{"formula": "PtCrNb6", "sg": "Pm-3", "xc": "ML-r²SCAN", "reflectivity (450 nm) [%]": 63.4}
{"formula": "Nd3Ag4Mn4", "sg": "Immm", "xc": "ML-r²SCAN", "reflectivity (450 nm) [%]": 48.4}
{"formula": "Pd2Cu3Ga8Al", "sg": "Cmcm", "xc": "ML-r²SCAN", "reflectivity (450 nm) [%]": 69.9}
{"formula": "Au7Pb4HgNi28Nb7", "sg": "F-43m", "xc": "ML-r²SCAN", "reflectivity (450 nm) [%]": 59.3}
{"formula": "Ni2SrP4", "sg": "I4/mmm", "xc": "ML-r²SCAN", "reflectivity (450 nm) [%]": 37.9}
{"formula": "AlGa2Ag6", "sg": "P2/c", "xc": "ML-r²SCAN", "reflectivity (450 nm) [%]": 71.7}
{"formula": "Ag5Rh2Ga2", "sg": "C2/m", "xc": "ML-r²SCAN", "reflectivity (450 nm) [%]": 51.8}
{"formula": "Pt3Zn", "sg": "Cmmm", "xc": "ML-r²SCAN", "reflectivity (450 nm) [%]": 61.2}